Approximate values from a learned model for materials that may not exist (not simulated directly).

[ML-DFT-r2SCAN] Mg3Bi2S6 (P1) (remark: without LO-TO splitting): highest optical phonon frequency at Γ = 352 cm-1
[ML-DFT-r2SCAN] Mg3CuP5 (magnesium copper phosphide) (P4/nmm, tetragonal) (remark: without LO-TO splitting): highest optical phonon frequency at Γ = 468 cm-1
[ML-DFT-r2SCAN] Ba1 Cl1 Cu1 O3 Sm1 (P4/nmm, tetragonal) (remark: without LO-TO splitting): highest optical phonon frequency at Γ = 582 cm-1
[ML-DFT-r2SCAN] B3 Ge1 Hf2 O12 Sc1 (C2/c, monoclinic) (remark: without LO-TO splitting): highest optical phonon frequency at Γ = 1105 cm-1
[ML-r2SCAN+U] Y2FeSnO6 (yttrium iron tin oxide) (P2_1/c, monoclinic) (remark: without LO-TO splitting): highest optical phonon frequency at Γ = 644 cm-1
[ML-r2SCAN+rVV10] O4 Si1 Sn2 (P4_2/mbc, tetragonal) (remark: without LO-TO splitting): highest optical phonon frequency at Γ = 821 cm-1
[ML-DFT-r2SCAN] ordered Zn0.75Cd0.25Se (I-42m, tetragonal) (remark: without LO-TO splitting): highest optical phonon frequency at Γ = 218 cm-1
[ML-r2SCAN+rVV10] BiTeZn (C2/m) (remark: without LO-TO splitting): highest optical phonon frequency at Γ = 195 cm-1